Surrogate-model predictions

HfO2 (space group Pca21), nearest-neighbor pair of a Ni_i interstitial and substitutional tantalum on the hafnium sublattice; surrogate HSE06 (remark: shallow levels aren't counted); position of the -4/-5 level above the VBM: 5.64 eV